Properties predicted by machine learning for materials that may not exist (not simulated directly).

[ML-r2SCAN] ZnMg3O4 (space group I-43m, No. 217): widest gap in the phonon density of states = 2 cm-1
[ML-r2SCAN+rVV10] C11H7ClFN3O (space group P-1, No. 2): widest gap in the phonon density of states = 1272 cm-1
[ML-r2SCAN] HgTl2Cl4 (space group I4/mmm, No. 139): widest gap in the phonon density of states = 42 cm-1
[ML-r2SCAN+rVV10] Bi6Ag9Ba2Rb9P2 (space group C2, No. 5): widest gap in the phonon density of states = 75 cm-1
[ML-r2SCAN] Nb3NaO8 (space group Cmc21, No. 36): widest gap in the phonon density of states = 30 cm-1
[ML-r2SCAN] Ni2MnMg3 (space group Fd-3m, No. 227): widest gap in the phonon density of states = 4 cm-1
[ML-r2SCAN+rVV10] ZrMg2SiAs4 (space group I-4, No. 82): widest gap in the phonon density of states = 51 cm-1
[ML-r2SCAN] RaB2O4 (space group Pbcn, No. 60): widest gap in the phonon density of states = 99 cm-1
[ML-r2SCAN+U] Cr2Ca2O7 (space group P-1, No. 2): widest gap in the phonon density of states = 153 cm-1
[ML-r2SCAN+U+rVV10] SnGaInCr2F13 (space group R3, No. 146): widest gap in the phonon density of states = 47 cm-1
[ML-r2SCAN+rVV10] TiZnCs2Se4 (space group Fddd, No. 70): widest gap in the phonon density of states = 84 cm-1
[ML-r2SCAN] AgTe (space group P63/mmc): widest gap in the phonon density of states = 6 cm-1
[ML-r2SCAN] B2O3 (space group P31c, No. 159): widest gap in the phonon density of states = 53 cm-1
[ML-r2SCAN] La5Ga4N9 (space group Pbcm): widest gap in the phonon density of states = 19 cm-1
[ML-r2SCAN+U] MnGeF6 (space group P21/c, No. 14): widest gap in the phonon density of states = 60 cm-1
[ML-r2SCAN] BaRhY (space group P213): widest gap in the phonon density of states = 14 cm-1
[ML-r2SCAN] C11H17N3O3 (space group Pc, No. 7): widest gap in the phonon density of states = 1227 cm-1
[ML-r2SCAN] Ta2Ti2Fe3Co3Pt2 (space group Pm): widest gap in the phonon density of states = 2 cm-1
[ML-r2SCAN+rVV10] GdKTe2 (space group R-3m, No. 166): widest gap in the phonon density of states = 0 cm-1
[ML-r2SCAN] Ra3Zn4Ge3O12S (space group P-43n, No. 218): widest gap in the phonon density of states = 186 cm-1
[ML-r2SCAN+rVV10] Sn11LaGe3Te12 (space group P213, No. 198): widest gap in the phonon density of states = 11 cm-1
[ML-r2SCAN] Y5GeAu3O11 (space group P1, No. 1): widest gap in the phonon density of states = 40 cm-1
[ML-r2SCAN] Sr3La2C5O15F2 (space group P-1, No. 2): widest gap in the phonon density of states = 312 cm-1
[ML-r2SCAN] Y4Rb5Si4O16F (space group I-4, No. 82): widest gap in the phonon density of states = 245 cm-1